Machine-learning estimates, not calculations

formula	theory	remark	work of separation [J/m²]
Hf(0001)/SrSnO₃(001) (orthorhombic perovskite structure) interface	ML-r2SCAN+rVV10	this method failed a lab check: a work of adhesion's change between two substrates	4.68
Cr(100)/BaSb₂O₆(112̄0)	ML-r2SCAN+rVV10	this method failed a lab check: work of separation	3.21
ZnSnAs₂(100)/LaCuO₂(011̄2)	ML-r2SCAN+rVV10	-	0.84
AlB₂(0001)/CuSe₂(001)	ML-r2SCAN+rVV10	-	2.01
P6/mmm LaCu2(0001) on R-3c Cr2O3(0001)	ML-r2SCAN+rVV10	this method failed a lab check: work of separation	2.93
Zr₂InN(0001)/MgAl₂C₂(0001)	ML-r2SCAN+rVV10	this method failed a lab check: work of separation	3.5
C2/m Pt3Si(11-1) on R-3 La4Ti3O12(01-12)	ML-r2SCAN+rVV10	this method failed a lab check: work of separation	1.9
P-3m1 PtSe2(0001) on Pmn21 Cu3PSe4(010)	ML-r2SCAN+rVV10	this method failed a lab check: work of separation	0.41
TaN(101̄0) [P6̄m2]/TaAs(001)	ML-r2SCAN+rVV10	-	3.61
Pd(100)/TmMg(110)	ML-r2SCAN+rVV10	-	4.61
Co₂MnSi(110)/LaPb₃(110)	ML-r2SCAN+rVV10	-	2.08
TaN(101̄0) [P6̄2m]/Ge₂ON₂(100)	ML-r2SCAN+rVV10	this method failed a lab check: work of separation	3.79
Ti₃AlC(111)/NiTe₂(0001)	ML-r2SCAN+rVV10	-	2.35
InGaN₂(100) [wurtzite (11-20)]/CaZrO₃(010)	ML-r2SCAN+rVV10	-	2.55
MgAu(111)/MnO₂(101)	ML-r2SCAN+rVV10	this method failed a lab check: work of separation	2.63
Fm-3m Yb(111) on C2/c Bi2Ti4O11(201)	ML-r2SCAN+rVV10	this method failed a lab check: work of separation	2.36